{"formula": "rhombohedral KZr2Ir intermetallic", "sg": "R-3m, no. 166", "xc": "ML-r2SCAN+rVV10", "G-modulus [GPa]": 14}
{"formula": "trigonal Sc2Ti2Ir2Si3 (scandium titanium iridium silicide)", "sg": "P-3m1, no. 164", "xc": "ML-r2SCAN meta-GGA", "G-modulus [GPa]": 79}
{"formula": "tetragonal Al4PdO8 (aluminum palladium oxide)", "sg": "P-4m2, no. 115", "xc": "ML-r2SCAN meta-GGA", "G-modulus [GPa]": 96}
{"formula": "monoclinic K5Na15Sb4O4", "sg": "Cc, no. 9", "xc": "ML-r2SCAN meta-GGA", "G-modulus [GPa]": 13}